ML estimates for possibly hypothetical materials (not calculations):

With ML-r2SCAN, we obtain for La2Au4GaAl3 (P-4m2) a lowest plasma frequency of 3.50 eV. With ML-r2SCAN, we obtain for Ti₄SbBi₂ (I4/mmm) a lowest plasma frequency of 1.50 eV. With ML-r2SCAN, we obtain for Sc2Zn4Au3 (Cmce) a lowest plasma frequency of 3.07 eV. Calculations on RuOsIr₃ (Cm) with ML-r2SCAN yield a lowest plasma frequency of 7.02 eV. With ML-r2SCAN, we obtain for BaPd₄Bi₂ (I4/mcm) a lowest plasma frequency of 3.51 eV. Calculations on ZnPt3Ga2 (P6/mmm) with ML-r2SCAN yield a lowest plasma frequency of 3.66 eV. With ML-r2SCAN, we obtain for BaAlGa₂ (R-3m) a lowest plasma frequency of 2.87 eV. With ML-r2SCAN, we obtain for Ni₇BiZn₄ (P-1) a lowest plasma frequency of 3.01 eV. Calculations on La₅Zn (P4/mmm) with ML-r2SCAN yield a lowest plasma frequency of 1.81 eV. Calculations on La₃Ru₂ (I4/mmm) with ML-r2SCAN+rVV10 yield a lowest plasma frequency of 3.28 eV. Calculations on Mg₂YCa₃ (Cmmm) with ML-r2SCAN yield a lowest plasma frequency of 2.26 eV. With ML-r2SCAN, we obtain for ordered Zr₀.₅Ti₁.₅NP (P3m1) a lowest plasma frequency of 2.57 eV. Calculations on Mg₂Co₂Zn (C2/c) with ML-r2SCAN yield a lowest plasma frequency of 2.65 eV. With ML-r2SCAN+rVV10, we obtain for Ba₃Y₃Hf₄Te₁₅ (C2/m) a lowest plasma frequency of 0.52 eV. Calculations on Ba2Ag3ZnSn4 (C2) with ML-r2SCAN yield a lowest plasma frequency of 3.05 eV. Calculations on La₂Ru₅As₄ (Fmmm) with ML-r2SCAN yield a lowest plasma frequency of 1.78 eV. Calculations on Cr8GaPtAu10 (P2/m) with ML-r2SCAN yield a lowest plasma frequency of 2.55 eV. With ML-r2SCAN, we obtain for ScZrFeP2 (C2/m) a lowest plasma frequency of 1.52 eV. Calculations on MgZrNb (Cmme) with ML-r2SCAN yield a lowest plasma frequency of 2.99 eV. Calculations on ordered Ti₀.₅Zr₀.₅Ni (Amm2) with ML-r2SCAN yield a lowest plasma frequency of 2.96 eV. With ML-r2SCAN, we obtain for Gd₇LuV₄Cr₁₂ (Amm2) a lowest plasma frequency of 1.34 eV. With ML-r2SCAN+rVV10, we obtain for Ba2LaYSe4 (P2/m) a lowest plasma frequency of 3.64 eV. With ML-r2SCAN, we obtain for Sn₃Co₁₃ (Cm) a lowest plasma frequency of 3.89 eV. With ML-r2SCAN, we obtain for YMg2Sb (P4/mmm) a lowest plasma frequency of 4.55 eV.